Estimates, from a fitted model

Columns: ML-estimated atomic volume [Å³]; ML-estimated Debye temperature [K]; ML-estimated formation enthalpy [eV/atom]
NaPt2P3O12 = 12.55 398 -1.81
H7C4SeBrNCl = 12.97 204 -0.16
TiRbAgGe6O15 = 13.86 393 -2.01
Ba5H7F3NO2V (P-1) = 15.83 257 -1.90
SrH2C6SO4 (Pbcm, no. 57) = 12.16 304 -0.83
Pt5Yb3 = 17.95 208 -1.04
(BrH4)2Zn2(SO4)3 = 11.78 317 -1.28
N2Se3Cl = 22.0 163 0.35
Sn4Hf = 23.9 239 -0.28
Ce3Mn0.002Ga1.6Fe0.098S7 = 23.2 281 -1.92
KBeSb = 27.5 281 -0.32
NaEu3SiI3O4 = 23.5 205 -2.64
SnPt2Ti2 = 16.91 275 -0.82
Ag5Hf2F13 (C2/m) = 14.04 193 -2.58
BMn2Si2 (I4/mmm, no. 139) = 10.90 651 -0.29
NdP2Se = 22.1 306 -1.24
BiSr4SbO = 30.7 225 -1.67
Ba2PtScI1.8O4.2 = 21.3 217 -2.47
Nb3Rb3Ge2O13 = 14.77 401 -2.50
Mn2Sr3Rb2P6O21 (P21, no. 4) = 14.21 390 -2.80
C16H8Cl8GaS4Se8 = 17.94 178 -0.02
Sn6HO13 = 11.41 504 -1.88
NaLaO2 (R-3m) = 16.02 379 -2.96
V2LaNaSe6 = 22.9 212 -1.22